Approximate values from a learned model

When K₂PdBi₂ (space group Cmcm, orthorhombic) is calculated with ML-r2SCAN+rVV10 shifted to the HSE06 gap, the refractive index along the c axis at 589 nm is 3.5.
We ran ML-r2SCAN meta-GGA on NiTmCo₄Si₂ (space group P6̄m2, hexagonal) and found that its electronic density of states at the Fermi level N(EF) is 0.66 per eV per atom.
We ran ML-r2SCAN meta-GGA on a (001) slab of Sr₃Au₄Ga₄ (space group Immm, orthorhombic) and found that its tensile surface stress τ averaged over in-plane directions is 0.4 N/m.
We ran ML-r2SCAN meta-GGA on YZn₃₀Cu₂Ni₆ (space group Fm3̄m, cubic) and found that its R(450 nm) is 63 %.